# Properties predicted by machine learning (not calculations)

Compound & Functional & Remark & Work of interfacial separation per unit area [J m⁻²] \\
\hline
rhenium(0001) coating on lithium fluoride (110) & ML-r2SCAN+rVV10 & this method failed a lab check & 0.60 \\
tungsten(110) coating on PtCoO$_2$(11$\bar{2}$0) & ML-r2SCAN+rVV10 & this method failed a lab check & 3.93 \\
cerium(001) coating on molybdenum dioxide (100) & ML-r2SCAN+rVV10 & this method failed a lab check & 2.91 \\
Be(0001) on MgTiO3(0001) (ilmenite structure) & ML-r2SCAN+rVV10 & this method failed a lab check & 0.58 \\
Cd(0001) on LaInO3(010) (orthorhombic perovskite structure) & ML-r2SCAN+rVV10 & this method failed a lab check & 1.78 \\
Ca(001) on Co-ended CoSi(111) (FeSi structure) & ML-r2SCAN+rVV10 & this method failed a lab check & 2.40 \\
zinc(0001) coating on magnesium diboride (10$\bar{1}$1) & ML-r2SCAN+rVV10 & this method failed a lab check & 1.71 \\
Al(111) on MoB2(01−12) (rhombohedral MoB2 structure) & ML-r2SCAN+rVV10 & this method failed a lab check & 3.09 \\
silver(001) coating on Ca-terminated calcium zirconate (010) & ML-r2SCAN+rVV10 & this method failed a lab check & 0.80 \\
zinc(0001) coating on PdCoO$_2$(01$\bar{1}$2) & ML-r2SCAN+rVV10 & this method failed a lab check & 1.48 \\
Cu(111) on TiO2(001) (brookite structure) & ML-r2SCAN+rVV10 & this method failed a lab check & 0.97 \\
titanium aluminide (101) coating on dinickel silicide (101) & ML-r2SCAN+rVV10 & this method failed a lab check & 3.95 \\
niobium(110) coating on copper aluminum oxide (01$\bar{1}$2) & ML-r2SCAN+rVV10 & this method failed a lab check & 2.15 \\
indium(101) coating on BaO-terminated barium titanate (001) & ML-r2SCAN+rVV10 & this method failed a lab check & 0.57 \\
scandium(0001) coating on Zr-terminated zirconium tin carbide (0001) & ML-r2SCAN+rVV10 & this method failed a lab check & 3.32 \\
V(110) on LaInO3(100) (orthorhombic perovskite structure) & ML-r2SCAN+rVV10 & this method failed a lab check & 3.60 \\
CuAu(101) coating on Sr-terminated strontium stannate (010) & ML-r2SCAN+rVV10 & this method failed a lab check & 0.82 \\
nickel monoaluminide (110) coating on K-terminated potassium magnesium fluoride (001) & ML-r2SCAN+rVV10 & this method failed a lab check & 0.35 \\
potassium(110) coating on beryllium aluminate (100) & ML-r2SCAN+rVV10 & this method failed a lab check & 1.04 \\
ruthenium aluminide (110) coating on BaO-terminated barium stannate (001) & ML-r2SCAN+rVV10 & this method failed a lab check & 0.80 \\
gold(001) coating on zinc fluoride (100) & ML-r2SCAN+rVV10 & this method failed a lab check & 0.39 \\
ruthenium aluminide (110) coating on ε-TaN-structured tantalum nitride (10$\bar{1}$1) & ML-r2SCAN+rVV10 & this method failed a lab check & 3.52 \\
Ta(110) on TiC(001) (rock salt structure) & ML-r2SCAN+rVV10 & this method failed a lab check & 3.99 \\
Cu$_3$Au(111) coating on Ti-terminated titanium aluminum carbide 312 (0001) & ML-r2SCAN+rVV10 & this method failed a lab check & 4.11 \\